Estimated by a model fitted to DFT

With estimated r2SCAN+rVV10, we obtain for cubic Nb3Al2C(110)/bcc Na(110) a W_sep of 1.37 J/m^2. Calculations on the Zr(0001)/PbF2(111) interface with estimated r2SCAN+rVV10 (remark: this method failed a lab check: a work of adhesion's change between two substrates) yield a W_sep of 2.27 J/m^2. Calculations on hexagonal Ti2AlC(0001)/B27-TiB(001) with estimated r2SCAN+rVV10 yield a W_sep of 4.37 J/m^2. With estimated r2SCAN+rVV10, we obtain for Cmcm YGe3(010) on R-3m RbDyS2(10-11) (remark: this method failed a lab check: work of separation) a W_sep of 1.17 J/m^2.